Estimates, from a fitted model

Columns: ML-estimated Young's modulus E [GPa]; ML-estimated θ_D [kelvins]
AgH₃C₃O₂ is 23.9, 254
Mo₂Se is 115, 280
Pt₀.₇Rh₀.₃ (#225) is 230, 300
Ni₀.₂Mn₁.₈₂V₁.₀₇₆Al₀.₉₀₄ is 201, 502
SrMn₀.₈₂Zn₀.₁₈Sb₂ (#62) is 64, 214
Cr₂AuSe is 86, 202
Sc3AlTe6 is 57, 219
AlV₂B is 290, 704
Gd₄C₅ is 142, 353
K₃TbAs₂S₈ is 24.6, 204
TiBa₂ is 18.5, 123
CoNb is 230, 382
CsCrS₂ is 67, 249
CdLi₀.₈₂₄₅Pd₀.₁₄₅₅ is 55, 239
Tm₅Mg₅Mn₄Ga₁₂Si₆ is 139, 338
Gd₀.₁₈Tm₀.₇₂Fe₆Sn₆ is 152, 340